{"compound": "Mg3Al4Si6", "space_group": "P-3m1, #164", "system": "(01-11) surface plane", "method": "an ML model of the study of adsorption in HSE06+D4 (starting from r2SCAN's structures)", "adsorption energy of CO by HSE06+D4 [eV]": -0.91}
{"compound": "CaB6", "space_group": "P6/mmm", "system": "(0001) surface", "method": "ML-RPBE", "adsorption energy of N by RPBE [eV]": -0.96}
{"compound": "Sr2GaSnSe5", "space_group": "Cmc21, #36", "system": "(010) surface plane", "method": "an ML model of the study of adsorption in HSE06+D4 (starting from r2SCAN's structures)", "adsorption energy of OH by HSE06+D4 [eV]": -0.01}
{"compound": "Al8Zn2NiRh", "space_group": "P4/mcc, #124", "system": "(112) surface plane", "method": "ML-r2SCAN", "adsorption energy of O by r2SCAN [eV]": -2.04}
{"compound": "Fe6Sb23", "space_group": "Fm-3m, #225", "system": "(111) surface plane", "method": "an ML model of the study of adsorption in HSE06+D4 (starting from r2SCAN's structures)", "adsorption energy of S by HSE06+D4 [eV]": -0.47}
{"compound": "SrCa5O6", "space_group": "C2/m, #12", "system": "(100) surface plane", "method": "an ML model of the study of adsorption in HSE06 (starting from r2SCAN's structures)", "adsorption energy of F by HSE06 [eV]": 1.08}
{"compound": "NaIrSi", "space_group": "P4/nmm", "system": "(001) surface", "method": "ML-RPBE", "adsorption energy of H by RPBE [eV]": 0.14}
{"compound": "BaBi2Sb", "space_group": "C2/m, #12", "system": "(20-3) surface plane", "method": "ML-r2SCAN", "adsorption energy of H by r2SCAN [eV]": 0.20}
{"compound": "Sn2GeMo3O12", "space_group": "P3m1, #156", "system": "(11-20) surface plane", "method": "an ML model of the study of adsorption in HSE06+D4 (starting from r2SCAN's structures)", "adsorption energy of OH by HSE06+D4 [eV]": -0.08}
{"compound": "Cd5Sn", "space_group": "P-6m2, #187", "system": "(0001) surface plane", "method": "ML-BEEF-vdW, on RPBE's structures", "adsorption energy of CO by BEEF-vdW [eV]": 0.02}
{"compound": "Rh3Se2", "space_group": "C2/c, #15", "system": "(111) surface plane", "method": "an ML model of the study of adsorption in HSE06 (starting from r2SCAN's structures)", "adsorption energy of H by HSE06 [eV]": -0.38}
{"compound": "Ti5Ga2Sn", "space_group": "Fmmm, #69", "system": "(111) surface plane", "method": "ML-RPBE", "adsorption energy of CO by RPBE [eV]": -2.59}
{"compound": "CrRu2Zn", "space_group": "P4/mmm, #123", "system": "(110) surface plane", "method": "ML-RPBE", "adsorption energy of HCOO by RPBE [eV]": -1.44}
{"compound": "Sm2Y2ScB3Ir3", "space_group": "I4/mcm, #140", "system": "(210) surface plane", "method": "an ML model of the study of adsorption in HSE06+D4 (starting from r2SCAN+rVV10's structures)", "adsorption energy of H by HSE06+D4 [eV]": -1.16}
{"compound": "VTa", "space_group": "Cmmm, #65", "system": "(001) surface plane", "method": "an ML model of the study of adsorption in HSE06 (starting from r2SCAN's structures)", "adsorption energy of CO by HSE06 [eV]": -3.29}
{"compound": "Mo5Si3", "space_group": "P63/mcm, #193", "system": "(0001) surface plane", "method": "ML-RPBE", "adsorption energy of H by RPBE [eV]": -0.74}